Task: estimate the ML-r2SCANh result for orthorhombic BiAg3VTeO8 (Pmn2_1, #31).
Answer: static ε_r 18.6

Q: What does ML-r²SCAN give for La2Pb2O7 (Cm)?
A: The static ε_r is 21.9.

Task: estimate the ML-r²SCAN result for monoclinic AlCs2OHF5 (C2/m, #12).
Answer: static ε_r 6.24

Task: estimate the ML-HSE result for AlSI (I41/a).
Answer: static ε_r 5.36

Q: What does ML-r²SCAN give for Bi2Ag2O2TeS (P4mm)?
A: The static ε_r is 107.

Task: estimate the ML-r2SCAN+U and HSE06 result for rhombohedral VSc3Na3O8 (R-3m, #166).
Answer: static ε_r 17.3

Q: What does ML-r2SCAN and r2SCAN+rVV10 give for Ca5As2OS (Cmc21)?
A: The static ε_r is 17.5.

Task: estimate the ML-r2SCAN+U, with HSE06's ε∞ result for triclinic CrV5Be3Mg21O30 (P1, #1).
Answer: static ε_r 9.9

Q: What does ML-r²SCAN give for monoclinic HoLiAs4S12 (C2/c, #15)?
A: The static ε_r is 9.3.

Q: What does ML-r2SCAN and r2SCAN+rVV10 give for rhombohedral Bi2MgK4 (R-3m, #166)?
A: The static ε_r is 9.2.

Task: estimate the ML-HSE result for Ba3W2S9 (C2/c).
Answer: static ε_r 15.1

Q: What does ML-r2SCAN and r2SCAN+rVV10 give for monoclinic Be6B4Se2S7O3 (P2_1/m, #11)?
A: The static ε_r is 6.9.

Task: estimate the ML-r2SCAN and HSE06 result for monoclinic ZrLa2O5 (C2/m, #12).
Answer: static ε_r 23.5

Q: What does ML-r2SCAN and r2SCAN+rVV10 give for Rb2CeTe3 (C2/m)?
A: The static ε_r is 12.4.

Task: estimate the ML-PBEsol+U result for tetragonal AmOBr (P4/nmm, #129).
Answer: static ε_r 15.8

Task: estimate the ML-r2SCAN+U and HSE06 result for orthorhombic CrPtO4 (Cmcm, #63).
Answer: static ε_r 9.4

Q: What does ML-r²SCAN give for CaZrF6 (Cmme)?
A: The static ε_r is 9.5.

Q: What does ML-r²SCAN give for CuAs3C2Se2 (P-4m2)?
A: The static ε_r is 12.1.

Task: estimate the ML-r2SCAN+U and HSE06 result for rhombohedral Co2BiF9 (R3, #146).
Answer: static ε_r 10.4

Q: What does ML-r2SCAN and r2SCAN+rVV10 give for orthorhombic CdSr2As2 (Ibam, #72)?
A: The static ε_r is 18.5.

Task: estimate the ML-r²SCAN result for BeAl2SiN4 (I-4).
Answer: static ε_r 8.3

Task: estimate the ML-r2SCAN+rVV10 result for hexagonal PbBaSi3O9 (P-6c2, #188).
Answer: static ε_r 8.5

Q: What does ML-r2SCAN and r2SCAN+rVV10 give for rhombohedral Bi2BaTe4 (R-3m, #166)?
A: The static ε_r is 39.4.

Q: What does ML-r²SCAN give for rhombohedral InGeTe3 (R-3, #148)?
A: The static ε_r is 18.1.